Approximate values from a learned model for possibly hypothetical materials

When Ba2CuTeO6 (C2) is calculated with ML-r2SCAN+U, the shear modulus G is 46.0 GPa.

When a LuTiO4(213) slab (No. 141) is calculated with ML-r²SCAN, the E_surf is 0.83 J/m^2.

When the Ga (010)–single-layer WSi2N4 interface is calculated with ML-r2SCAN+rVV10 with HSE06 band edges (remark: this method failed a lab check), the electron injection barrier is 1.43 eV.

When CuMn5O6 (No. 12) is calculated with ML-r²SCAN, the electron band mass is 2.15 mₑ.

We ran ML-r2SCAN+rVV10 on a La3IrC4(001) slab (No. 12) and found that its work function φ is 2.46 eV.

When a bilayer of VTe3 is calculated with ML-r2SCAN+rVV10 (remark: this method failed a lab check), the work of separation W_sep is 0.378 J/m^2.

We ran ML-r²SCAN on Sr3Au9P2 (No. 71) and found that its predicted band gap Eg is 0.00 eV.

We ran ML-r2SCAN+rVV10 on amorphous Si87Ca13 oxynitride with 48% N (remark: a learned potential made the glass) and found that its Young's modulus E is 138 GPa.

When Ni_Zn in CuZn2AlSe4 (No. 121) is calculated with ML-HSE (remark: further charges may be stable), the (0/−) charge transition level above the VBM is 1.55 eV.

When melt-quenched amorphous In–Sb–Te–Se (16 at.% In, 16 at.% Sb, 20 at.% Te and 48 at.% Se) is calculated with an ML model of a learned potential, the mass density is 5.37 g/cc.

When ScZn4Ag8 (I4/mmm) is calculated with ML-r²SCAN, the unscreened plasma frequency is 5.39 eV.

When KTlBiF6 (No. 47) is calculated with ML-HSE, the high-frequency dielectric constant is 2.80.

When P_Si in wurtz-stannite Ag2ZnSiS4 is calculated with ML-HSE (remark: further charges may be stable), the (+/0) charge transition level above the VBM is 1.90 eV.

When a GaRu electrode on a-Al2O3 is calculated with ML-r²SCAN (remark: a learned potential made the glass), the work of separation W_sep without relaxation is 0.84 J/m^2.

When P_Si in pure-silica zeolite A (SiO2) is calculated with an ML model of the study of a defect (r2SCAN, against HSE06's band edges) (remark: further charges may be stable), the formation energy of the defect with the Fermi level at mid-gap, under growth conditions that favour it is 0.70 eV.

When a BaPdF5(111) slab (No. 15) is calculated with ML-r²SCAN, the ionization energy is 6.64 eV.